Estimates from a network trained on simulations (not calculations)

ML-r2SCAN+rVV10 with HSE06 band edges gives Li on Cd's site in Cd2TeSe [I-42d] (remark: further charges may be stable) a donor ionization energy (+/0) of 1.50 eV.

ML-HSE06 hybrid DFT predicts that Fe_Ni in lapieite (CuNiSbS3) (remark: further charges may be stable) has a donor ionization energy (+/0) of 0.76 eV.